Machine-learning estimates, not calculations

| Crystal | Functional | Remark | Work of separation [J/m²] |
|---|---|---|---|
| I4/mcm Fe2B(101) on Im-3m V(110) | estimated r2SCAN+rVV10 | - | 5.48 |
| B2 PrMg(110)/orthorhombic Ti3B4(001) | estimated r2SCAN+rVV10 | - | 2 |
| cubic GaN(100)/sodalite-type Ca4Al6O13(100) | estimated r2SCAN+rVV10 | - | 2.44 |
| B2 TiRe(111)/tetragonal CoPt(001) | estimated r2SCAN+rVV10 | - | 4.9 |
| trigonal Ni2In3(10-10)/CaCu5-type ThIr5(11-21) | estimated r2SCAN+rVV10 | - | 3.67 |
| rhombohedral LiPb(10-11)/cubic RuAl(100) | estimated r2SCAN+rVV10 | - | 3.56 |
| Pnma Fe3C(010) on Pbcn Mo2C(010) | estimated r2SCAN+rVV10 | - | 5.2 |
| rock-salt PaAs(100)/rhombohedral KLuS2(10-14) | estimated r2SCAN+rVV10 | this method failed a lab check: work of separation | 1.44 |
| β-Mo2N(101)/hexagonal InGaO3(0001) | estimated r2SCAN+rVV10 | this method failed a lab check: work of separation | 2.55 |
| orthorhombic Ag2BaSnS4(010)/tetragonal LaOF(101) | estimated r2SCAN+rVV10 | - | 0.53 |
| Cmcm ScSi(001) on Pnnm CaCl2(100) | estimated r2SCAN+rVV10 | this method failed a lab check: work of separation | 0.65 |
| hexagonal Zr5Al3C(0001)/rhombohedral RbHoSe2(0001) | estimated r2SCAN+rVV10 | this method failed a lab check: work of separation | 0.88 |
| Pmmn Cu3Sn(100) on Fd-3m ScNi2(111) | estimated r2SCAN+rVV10 | - | 3.49 |
| tetragonal Ti3Ge(110)/C15 NdMg2(110) | estimated r2SCAN+rVV10 | - | 2.25 |
| Si2N2O(110) covered by Cu(111) | estimated r2SCAN+rVV10 | this method failed its lab check | 1.67 |
| CrB-type NiB(111)/tetragonal BiOBr(001) | estimated r2SCAN+rVV10 | this method failed a lab check: work of separation | 0.31 |
| monoclinic ZnWO4(010)/rhombohedral NiTiO3(10-11) | estimated r2SCAN+rVV10 | - | 1.13 |
| tetragonal TaAs(001)/cubic HfN(100) | estimated r2SCAN+rVV10 | - | 2.03 |
| tetragonal MoO2(100)/rhombohedral KErS2(10-14) | estimated r2SCAN+rVV10 | this method failed a lab check: work of separation | 0.58 |
| tetragonal BaZrN2(001)/orthorhombic PtGeSe(010) | estimated r2SCAN+rVV10 | - | 0.74 |
| orthorhombic PdGe(101)/cubic BeS(111)A | estimated r2SCAN+rVV10 | this method failed a lab check: work of separation | 0.9 |
| rhombohedral RbLuSe2(0001)/tetragonal BaMoO4(112) | estimated r2SCAN+rVV10 | - | 0.35 |
| cubic BaNbO3(100)/cubic ScPt(111) | estimated r2SCAN+rVV10 | - | 2.31 |
| hexagonal Y5Ge3(10-10)/tetragonal Mn2Au(103) | estimated r2SCAN+rVV10 | - | 2.39 |